Machine-learning estimates for possibly hypothetical materials.

[ML-r2SCAN] YSb(101̄3) slab (P6₃/mmc, No. 194): specific surface energy = 0.91 J m-2
[ML-r2SCAN] MoFeIr₂(100) slab (P4/mmm, No. 123): specific surface energy = 2.99 J m-2
[ML-r2SCAN] V₆Si₇As₅(010) slab (Cmm2, No. 35): specific surface energy = 1.19 J m-2
[ML-r2SCAN] HfMoC₂(101̄10) slab (R3m, No. 160): specific surface energy = 2.84 J m-2
[ML-r2SCAN] CsNaZn2P2 (P-3m1), (0001) surface: specific surface energy = 0.44 J m-2
[ML-r2SCAN+rVV10] MgCoCuGe₃(130) slab (Cmcm, No. 63): specific surface energy = 1.10 J m-2
[ML-r2SCAN] BiSbTeSe₂(011̄8) slab (R3m, No. 160): specific surface energy = 0.28 J m-2
[ML-r2SCAN+rVV10] W4O3Se6 (P21/m), (110) surface: specific surface energy = 0.87 J m-2